Estimated by a model fitted to DFT

We ran estimated HSE06 on Ga at a site normally held by Si directly beside a single P atom replacing O in alpha-quartz SiO2 (remark: shallow levels aren't counted) and found that its position of the +2/+1 level above the VBM is 1.81 eV.
We ran ML-HSE06 on the V_Ge defect directly beside the La-on-Ge substitution in argutite (GeO2) (remark: shallow levels aren't counted) and found that its transition level below conduction band (-4/-5) is 0.8 eV.
When a complex of a Cl interstitial and substitutional vanadium in silicon (Si) is calculated with estimated HSE06, the binding energy (positive if they attract) (Fermi level at mid-gap) is 1.02 eV.
When B on Ca's site next to interstitial H in fluorite CaF2 is calculated with estimated HSE06 (remark: shallow levels aren't counted), the ε(+2/0) measured down from the conduction band edge is 4.69 eV.
When aluminum substituting for nitrogen paired with zirconium replacing an aluminum atom in w-AlN is calculated with estimated HSE06, the binding energy (positive if they attract) (Fermi level at the conduction band's bottom) is 1.09 eV.
We ran surrogate HSE06 on the N_O substitutional defect immediately neighbouring the F_i defect in HfZrO4 [Pc] (an ordered alloy) and found that its neutral complex dissociation energy is 1.73 eV.
When the nearest-neighbour configuration of one F atom in an interstitial position and S on the Si sublattice in 3C-SiC is calculated with ML-HSE06 (remark: shallow levels aren't counted), the +1/0 thermodynamic level (from VBM) is 2.06 eV.
When a complex of an As atom occupying a S site and Ni replacing a W atom in bulk 2H-WS2 is calculated with estimated HSE06, the pair binding energy for a Fermi level at mid-gap is 0.1 eV.
When a complex of Be replacing a Zr atom and Si in place of one Zr atom in m-ZrO2 is calculated with ML-HSE06, the fixed-charge binding energy for Be_Zr(-2) + Si_Zr(-1) → Be_Zr–Si_Zr(-3) is 0.37 eV.
We ran ML-predicted HSE06 on a copper atom occupying a zirconium site next to niobium on the zirconium site in zircon-type ZrSiO4 and found that its binding energy, neutral complex from neutral partners is 3.48 eV.
When Y hopping via vacancies in Al [Fm-3m] (fcc, on Al's site, paired with a vacancy of Al) is calculated with surrogate r2SCAN, the rate-limiting migration barrier is 1.24 eV.
When C on O's site next to interstitial N in cubic Y2O3 [Ia-3] is calculated with ML-estimated HSE06 (remark: shallow levels aren't counted), the +3/+1 ionization level above the VBM is 3.08 eV.
When a complex of Ca on the Zn sublattice and F at an interstitial site at nearest-neighbour separation in sphalerite ZnTe is calculated with surrogate HSE06, the neutral complex dissociation energy is 0.34 eV.
We ran surrogate HSE06 on the nearest-neighbour pair of Be on the In sublattice and Hf on the Ga sublattice in InGaZnO4 [P2/m] (an ordered alloy) and found that its charge-neutral pair binding energy is 2.76 eV.
We ran ML-predicted HSE06 on the -2 state of substitutional S on the Se sublattice diffusing with a Se vacancy in ZnSe [F-43m] (zinc-blende) and found that its diffusion barrier is 2.52 eV.
When substitutional S on the O sublattice paired with a Sc_Hf substitution in hafnon, HfSiO4 is calculated with ML-predicted HSE06, the neutral binding energy is 1.76 eV.
We ran estimated HSE06 on Cl on O's site next to Sc on Al's site in α-Al2O3 (remark: shallow levels aren't counted) and found that its position of the +1/0 level above the VBM is 7.24 eV.
When Ag at a site normally held by Sc paired with Be substituting for Sc at nearest-neighbour distance in bixbyite Sc2O3 is calculated with ML-predicted HSE06 (remark: shallow levels aren't counted), the -2/-3 charge-state transition energy above the VBM is 2.39 eV.
We ran ML-HSE06 on a nearest-neighbor pair of Mn in place of one Ga atom and C on the Ga site in zinc-blende GaAs [F-43m] (remark: shallow levels aren't counted) and found that its energy of the +1/0 transition above the valence band top is 0.1 eV.
When a complex of a Cl_N substitution and Ta at a B site in bulk hexagonal BN is calculated with ML-predicted HSE06, the pair binding energy (Cl_N(0) + Ta_B(0) → Cl_N–Ta_B(0)) is 2.89 eV.
When the F interstitial in the first coordination shell of the As-on-N substitution in wurtzite GaN [P63mc] is calculated with ML-HSE06, the binding energy for As_N(0) + F_i(-1) → As_N–F_i(-1) is 0.16 eV.
We ran surrogate r2SCAN on the Hf interstitial, q = +1 in orthorhombic Si2N2O and found that its long-range migration barrier is 1.12 eV.
When fluorine at an oxygen site beside carbon on the oxygen site in A-type La2O3 is calculated with ML-predicted HSE06, the defect-pair binding energy for C_O(+6) + F_O(+1) → C_O–F_O(+7) is -0.78 eV.
When In substituting for Mg adjacent to Ti substituting for Mg in MgO [Fm-3m] is calculated with estimated HSE06 (remark: shallow levels aren't counted), the ε(+3/+2) measured down from the conduction band edge is 3.89 eV.